Estimates, from a fitted model

Columns: ML-estimated band gap [eV]; ML-estimated Debye temperature [K]; ML-estimated formation enthalpy [eV/at.]; ML-estimated fusion temperature [K]; ML-estimated highest phonon frequency [cm⁻¹]
Cu$_{5}$Sr$_{5}$O$_{14}$ 0.92, 424, -1.7, 1357, 580
HfGeO$_{0.2}$S$_{3.8}$ 2.40, 253, -1.1, 1319, 529
K2LiVS4 2.19, 225, -1.3, 982, 524
MgYb$_{2}$O$_{4}$ 4.49, 436, -3.5, 2474, 648
Co$_{2}$V$_{2}$SrO$_{9}$ 1.36, 394, -2.2, 1507, 935
Cs$_{2}$SCl$_{6}$ 2.74, 149, -1.2, 765, 380
Ce$_{3}$Si$_{2}$Te$_{8}$Br (C2/c, No. 15) 1.17, 174, -1.1, 1298, 376
Ba$_{2}$ScNb$_{0.03}$Sb$_{0.97}$O$_{6}$ 4.07, 524, -3.1, 2406, 760
BaPO3 6.63, 325, -3.1, 1618, 1053
CdSr5Se6 2.97, 235, -2.0, 1729, 176
Dy$_{2}$Ba$_{3}$As$_{4}$S$_{16}$ 2.49, 228, -1.2, 1147, 453
Nb$_{2}$CaP$_{2}$O$_{11}$ (Cm, No. 8) 3.47, 508, -2.9, 1550, 1189
SnCa$_{4}$SbN$_{3}$ 1.03, 359, -0.9, 1524, 620
Sr$_{3}$SbSe$_{7}$ 1.54, 204, -1.3, 1137, 238
MgP$_{12}$Co$_{4}$ 0.35, 603, -0.46, 1475, 481
SrTa0.85Nb0.15O2N 2.16, 464, -2.6, 2000, 822
Ge$_{2}$Ag$_{2}$S$_{5}$ 2.62, 208, -0.35, 897, 435
Sr$_{2}$Ir$_{2}$Se$_{3}$O$_{15}$ 2.10, 302, -1.4, 1150, 910
NdAs1.94P0.06N2O8 3.85, 298, -1.6, 1002, 1290
Ca$_{0.19}$Hg$_{0.81}$Te 0.42, 138, -0.44, 956, 184
La0.85Ce0.15TlSnO4 3.12, 319, -2.4, 1523, 668
Li$_{0.17}$Na$_{0.83}$AsSe$_{2}$ 1.71, 188, -0.61, 685, 310
Ca$_{2}$Si$_{9}$HN$_{13}$ 4.84, 786, -1.3, 1944, 1317
Mg$_{0.92}$Al$_{2}$O$_{3.95}$S$_{0.05}$ 7.90, 874, -3.4, 2193, 815